Estimates, from a fitted model

For each compound: ML-estimated energy gap [eV]; ML-estimated formation energy [eV/atom]; ML-estimated bulk modulus B [GPa]; ML-estimated thermal conductivity κ [W/(m K)]
YSb3O9 3.72 -2.09 159 6.3
Sr1.99Ni0.01YTaO6 4.47 -3.49 149 2.85
Zn0.9Er0.1O 3.27 -2.01 138 7.9
Li0.14Ag0.86AlSe2 2.65 -0.80 53 0.64
Li3Ge2Sb3Se8 1.28 -0.59 30.4 0.83
AgBiGe2Se6 1.23 -0.29 35.5 0.60
Cs7Fe7P7.84As0.16O34 2.55 -2.33 47.6 2.83
Al10Zn8B12O41 6.50 -2.83 188 5.7